Properties predicted by machine learning.

We ran ML-r2SCAN+rVV10 with HSE06 band edges on Mg on Ga's site in BiGaSe3 [R3m] (remark: further charges may be stable) and found that its (0/−) thermodynamic transition level above the valence band edge is 0.0 eV.